Estimated by a model fitted to DFT

| Compound | Functional | Remark | Work of separation [J/m²] |
|---|---|---|---|
| Nb(110) on SrO(001) (rock salt structure) | estimated r²SCAN+rVV10 | this method failed a lab check: a work of adhesion's change between two substrates | 1.29 |